Values estimated by a neural network for materials that may not exist (not first-principles results)

ML-BEEF-vdW, on RPBE's structures run on Ba2Mg15Nb7Al2Re35 (space group Pnma), (001) surface finished: energy of adsorption E_ad of hydrogen at the BEEF-vdW level = -0.38 eV
ML-HSE06 + SOC run on interface of Zn0.3125Mg0.6875S0.9375Te0.0625 with In0.3125Al0.6875As0.9375P0.0625 grown on InP(001) (remark: this method failed a lab check) finished: E_c(second layer) - E_c(first layer) = -0.04 eV
ML-r2SCAN run on Sr2Mn6InBi (space group C2/m) finished: E_f = -0.13 eV per atom
ML-r2SCAN run on amorphous Si63Ta37 oxide (remark: a learned potential made the glass) finished: energy of formation per atom = -2.93 eV per atom
ML-HSE06 run on Cl4Na2Pd(101) slab (space group P4/mmm), from the bulk band edges finished: ionization energy = 7.25 eV
ML-r2SCAN+rVV10 run on Pm-3m LaAlO3(110) on a Fdd2 PtF4(100) substrate (remark: this method failed a lab check) finished: work per unit area to separate the interface into two free surfaces = 1.98 J/m²
ML-HSE06 run on TlY7O12 (space group C2/c), (011) surface, from the bulk band edges finished: ionization energy = 6.77 eV
ML-HSE06 run on Cu6GeNi4S10Sn2 (space group Pm) finished: predicted band gap E_g = 0.56 eV